Calculated results with some random noise added

W migration by the vacancy mechanism in Ta (Im-3m) (bcc, on Ta's site, paired with a vacancy of Ta) was studied in approximate r2SCAN, where its migration barrier (in all three dimensions) equals 1.49 eV.

Interstitial Ta diffusion in Y2O3 (Ia-3) (bixbyite, charge +5) was studied in approximate r2SCAN (remark: r2SCAN's barrier changed by -0.42 eV from the smaller supercell to the larger, so it may not be converged in the cell's size; In r2SCAN a form with the displaced host atom further from the guest, or the host further rearranged, lies up to 0.8 eV below the lowest compact form), where its migration barrier (in all three dimensions) equals 2.2 eV.

Pt_int carrying total charge 0 in C (Fd-3m) (diamond-cubic) was studied in approximate r2SCAN, where its hopping barrier for long-range diffusion (in all three dimensions) equals 4.68 eV.

Migration of interstitial Sb in TiO2 (P42/mnm) (rutile, charge +5) was studied in approximate HSE06 (remark: r2SCAN's barrier changed by -0.58 eV from the smaller supercell to the larger, so it may not be converged in the cell's size), where its migration enthalpy (within the (0 0 1) plane) equals 1.79 eV.

S(i) carrying total charge 0 in MgO (Fm-3m) (rock-salt) was studied in approximate r2SCAN, where its diffusion barrier (in all three dimensions) equals 1.23 eV.

Within approximate r2SCAN, fluorine migration by the interstitial mechanism in LiTaO3 (R3c) (rhombohedral, charge +1) (remark: The r2SCAN search in 80 sites also met a path whose top is at only about 2.2 eV; At the highest saddle the closed shell isn't the lowest electronic state) is found to have a diffusion barrier (in all three dimensions) of 2.28 eV.

Within approximate r2SCAN, Al migration by the vacancy mechanism in ZrO2 (P42/nmc) (tetragonal, on Zr's site, paired with a vacancy of Zr, charge -5) (remark: The guest and the vacancy have formal charges of one sign, so they may repel, and be kept together only by the definition; With this defect the whole of the smaller supercell can distort from the tetragonal structure, and fall in r2SCAN by 0.8 eV; The lowest form's or the saddle's largest moves, in the smaller cell and then in HSE06, add up to over 0.8 Å, so HSE06's value is less sure) is found to have a hopping barrier for long-range diffusion (along [0 0 1]) of 2.56 eV.

Vacancy-mediated F diffusion in In2O3 (Ia-3) (bixbyite, on O's site, paired with a vacancy of O, charge +1) was studied in approximate r2SCAN (remark: r2SCAN's barrier changed by -0.48 eV from the smaller supercell to the larger, so it may not be converged in the cell's size; The final single points moved r2SCAN's barrier by +0.17 eV, so it depends on the k-points, or on which electronic state a run finds; At the lowest form or the saddle a carrier is only weakly bound, and spreads over much of the supercell), where its rate-limiting migration barrier (in all three dimensions) equals 1.15 eV.

Within approximate r2SCAN, substitutional S on the O sublattice diffusing with a O vacancy in the 0 charge state in HfO2 (polar orthorhombic) (remark: At the highest saddle the closed shell isn't the lowest electronic state) is found to have a long-range migration barrier (along [1 0 0]) of 2.74 eV.

Ag in interstitial configuration, q = +1 in SiC (F-43m) (3C) was studied in approximate r2SCAN, where its kinetic barrier to long-range diffusion (in all three dimensions) equals 1.1 eV.

Interstitial Ta diffusion in CaF2 (Fm-3m) (fluorite-type, charge +2, unpaired electrons: 1) was studied in approximate HSE06, where its rate-limiting migration barrier (in all three dimensions) equals 3.55 eV.

Within approximate r2SCAN, migration of the vanadium interstitial in MoS$_2$ (P6$_3$/mmc) (bulk 2H, doubly positive, unpaired electrons: 3) (remark: r2SCAN's barrier changed by -0.14 eV from the smaller supercell to the larger, so it may not be converged in the cell's size) is found to have a migration energy barrier E$_m$ parallel to the (0 0 1) plane of 1.81 eV.

Within approximate r2SCAN, Ni on interstitial sites with charge +1 in Si2N2O (Cmc21) (orthorhombic, unpaired electrons: 1) is found to have a migration energy (along [0 0 1]) of 0.3 eV.

Within approximate r2SCAN, N_As with a neighbouring V_As [+1] in AlAs (zinc-blende) is found to have a long-range migration barrier (in all three dimensions) of 3.08 eV.

The interstitial Ge atom carrying total charge +4 in HfSiO4 (zircon-type) was studied in approximate r2SCAN (remark: r2SCAN's barrier changed by +0.46 eV from the smaller supercell to the larger, so it may not be converged in the cell's size), where its rate-limiting migration barrier (along [0 0 1]) equals 1.37 eV.

Interstitial As in the +5 charge state in Sc2O3 (Ia-3) (bixbyite) was studied in approximate HSE06 (remark: r2SCAN's barrier changed by -0.57 eV from the smaller supercell to the larger, so it may not be converged in the cell's size), where its migration enthalpy (in all three dimensions) equals 1.54 eV.

Within approximate HSE06, Sc_Ge + V_Ge complex in the -5 charge state in GeO2 (rutile) (remark: The guest and the vacancy have formal charges of one sign, so they may repel, and be kept together only by the definition) is found to have a long-range migration barrier (along [0 0 1]) of 2.97 eV.

Within approximate HSE06, interstitial Pt in the +2 charge state in rutile SnO2 is found to have a kinetic barrier to long-range diffusion (along [0 0 1]) of 1.16 eV.

The +2 state of interstitial Be in GaN (wurtzite) was studied in approximate HSE06, where its long-range migration barrier (within the (0 0 1) plane) equals 0.92 eV.

Within approximate r2SCAN, the -2 state of interstitial S in Al2O3 (corundum) is found to have a migration barrier (in all three dimensions) of 2.52 eV.

Within approximate r2SCAN, the interstitial Ta atom, q = +4 in ZnS (zinc-blende, unpaired electrons: 1) (remark: In r2SCAN a form with the displaced host atom further from the guest, or the host further rearranged, lies up to 0.2 eV below the lowest compact form) is found to have a hopping barrier for long-range diffusion (in all three dimensions) of 1.11 eV.

Within approximate r2SCAN, germanium migration by the interstitial mechanism in La2O3 (P-3m1) (hexagonal, charge +4) (remark: The lowest form's or the saddle's largest moves, in the smaller cell and then in HSE06, add up to over 0.8 Å, so HSE06's value is less sure) is found to have a diffusion barrier (within the (0 0 1) plane) of 2 eV.

Within approximate HSE06, the 0 state of interstitial Ar atoms in Ge (Fd-3m) (diamond-cubic) is found to have an activation energy for migration (in all three dimensions) of 1.27 eV.

Cu(Be) diffusing via V(Be) with charge -2 in BeO (wurtzite, unpaired electrons: 1) was studied in approximate r2SCAN, where its migration barrier (within the (0 0 1) plane) equals 2.16 eV.

Ta-site In with an adjacent Ta vacancy in rock-salt TaC was studied in approximate r2SCAN, where its hopping barrier for long-range diffusion (in all three dimensions) equals 5.39 eV.

Within approximate r2SCAN, Si_Au–V_Au pair in fcc Au is found to have a diffusion barrier (in all three dimensions) of 0.1 eV.

S_Si with a neighbouring V_Si in charge state 0 in Si (Fd-3m) (diamond-cubic) was studied in approximate r2SCAN (remark: By r2SCAN's final energies the form with 2 unpaired electrons is 0.03 eV lower, but its own barrier failed a test; By HSE06's final energies the form with 2 unpaired electrons is 0.12 eV lower, but its own barrier failed a test), where its activation energy for migration (in all three dimensions) equals 1.73 eV.

Within approximate r2SCAN, Zn substituting Ti and migrating via a Ti vacancy in TiN (rock-salt) is found to have an energy barrier for diffusion (excluding formation) (in all three dimensions) of 3.72 eV.

The In_W–V_W complex in bcc W was studied in approximate r2SCAN, where its energy barrier for diffusion (excluding formation) (in all three dimensions) equals 2.18 eV.

Within approximate r2SCAN, Sn_B bound to a nearest-neighbour B vacancy in the -2 charge state in BAs (F-43m) (zinc-blende) (remark: The r2SCAN search in 216 sites also met a path whose top is at only about 3.6 eV) is found to have a hopping barrier for long-range diffusion (in all three dimensions) of 3.9 eV.

Interstitial Sn atoms in the +4 charge state in ZnO (wurtzite) was studied in approximate HSE06 (remark: r2SCAN's barrier changed by +0.32 eV from the smaller supercell to the larger, so it may not be converged in the cell's size; In r2SCAN another form that isn't compact lies up to 0.3 eV below the one that the barrier counts from), where its migration barrier (within the (0 0 1) plane) equals 1.58 eV.

Ge migration by the interstitial mechanism in BN (F-43m) (zinc-blende, charge 0) was studied in approximate HSE06, where its migration enthalpy (in all three dimensions) equals 6.24 eV.